# Estimates from a network trained on simulations for known or invented materials

We ran ML-r2SCAN on monoclinic Cu₃Hg₁₀P₂O₁₆ (P2₁) and found that its conduction-band effective mass is 2.40 m_0.
We ran ML-r2SCAN+rVV10 on triclinic C₂₁H₄₈N₃NaCd (P1) and found that its conduction-band effective mass is 1.90 m_0.
We ran ML-r2SCAN on Ti2Pd3 on CdTe(110) and found that its interfacial energy per unit area (γ_int) is 0.51 J/m^2.
We ran ML-r2SCAN+rVV10 with HSE06 band edges on monoclinic Ag₂ZnSiS₄ (010) with a trigonal MgI₂ (0001) overlayer and found that its valence band offset of MgI₂ with respect to Ag₂ZnSiS₄ is -0.14 eV.
When tetragonal HfGe₂O₆ (P4₂/mnm) is calculated with ML-r2SCAN+rVV10, the elastic shear modulus is 126 GPa.
We ran ML-r2SCAN on rhombohedral VNiSb₂ (R-3m) and found that its incompressibility is 96 GPa.
We ran ML-r2SCAN with HSE06 band edges on VNi2 on β-Ga2O3(001) (remark: this method failed a lab check) and found that its Ec − EF at the interface is 0.20 eV.
We ran ML-PBEsol on the (013) surface of orthorhombic Sc₇Ni₃ (Immm) and found that its work function is 3.31 eV.
We ran ML-r2SCAN on monoclinic Hf₁₅PdSi₁₆ (Cm) and found that its incompressibility is 154 GPa.
We ran ML-r2SCAN on tetragonal Y₄IrAu₃ (P4/mmm) and found that its formation enthalpy is -0.91 eV per atom.
We ran ML-r2SCAN+rVV10 on the (111) surface of TaGeAs (Pnma) and found that its work function is 4.55 eV.
When rhombohedral Ca₂Pd₆ZnB (R-3m) is calculated with ML-r2SCAN, the plasma frequency is 3.58 eV.
When the (001) surface of tetragonal Y₅VSe₄ (I4/mmm) is calculated with ML-RPBE, the RPBE adsorption energy of OH is -1.31 eV.
When R-3c Zr3O(11-23) on P42/ncm AuBr(001), fit 2 is calculated with ML-r2SCAN+rVV10 with HSE06 band edges (remark: this method failed a lab check), the Ec − EF at the interface is 1.81 eV.
When a-Si-B-Bi-O-N (cation ratio Si:B:Bi = 80:14:6, N/(N+O) = 0.23) is calculated with ML-r2SCAN+rVV10 (remark: a learned potential made the glass), the material density is 2.71 g/cm^3.
We ran ML-HSE06 with spin–orbit coupling on the SiGe (50% Ge)/Al₀.₃₇₅Ga₀.₆₂₅As₀.₅₆₂₅P₀.₄₃₇₅ interface, pseudomorphic on Si₀.₇₅Ge₀.₂₅(001) (remark: this method failed a lab check) and found that its valence band offset of Si₀.₅Ge₀.₅ with respect to Al₀.₃₇₅Ga₀.₆₂₅As₀.₅₆₂₅P₀.₄₃₇₅ is 0.49 eV.